Estimates from a network trained on simulations

crystal; space group; functional; Pugh ratio (K/G)
SrMg2Y2; I4/mmm; ML-r2SCAN; 1.76
MgTa7Zn11Co29Ru21; P-1; ML-r2SCAN; 2.33
NiPd4AlP; P4/mmm; ML-r2SCAN; 2.42
In2CrF4; P2/m; ML-r2SCAN+U; 2.34
LaYPO; P-3; ML-r2SCAN; 1.80
PdV2O6; P-31m; ML-r2SCAN; 2.45
ZrIr2Si2; P4/nmm; ML-r2SCAN; 3.48
Hf3Co2Si4; C2/m; ML-r2SCAN; 1.68
Zn2MnWS6; P1; ML-r2SCAN+rVV10; 1.95
LaNi6H4; P-6m2; ML-r2SCAN; 2.91
V5Al; Cmmm; ML-r2SCAN; 1.88
YPdAuSi2; I-4m2; ML-r2SCAN; 2.33
Sc4MgGa5; P4/mmm; ML-r2SCAN; 2.76
LiPtPd2; Fm-3m; ML-r2SCAN; 2.79
ZrCrSe; Pmmn; ML-r2SCAN; 1.45
Ba3Mg4TiZn7Cu2; P4/mmm; ML-r2SCAN; 2.01
La2MgPdO6; P21/c; ML-r2SCAN; 2.11
Ag3SeF; R3; ML-r2SCAN; 5.09
MgRh6Al5; Immm; ML-r2SCAN; 1.68
La9Si5; Cm; ML-r2SCAN; 1.95
Zr10Si3Sb3; Pm; ML-r2SCAN; 1.90
CsRbSeI3F3; P-1; ML-r2SCAN+rVV10; 2.36
HfGe2Te4; R-3m; ML-r2SCAN+rVV10; 1.41
Sr3Mg3Zr2Ga6Pt4; P-6; ML-r2SCAN; 2.21